Surrogate-model predictions for possibly hypothetical materials (not first-principles results).

(101)-oriented Sc2ZrZn surface (P4/mmm) by ML-DFT-r2SCAN → surface energy 1.54 J/m^2
In8Sn4Ge3I3N6 (P63/mmc), (10-11) surface by ML-DFT-r2SCAN → surface energy 0.56 J/m^2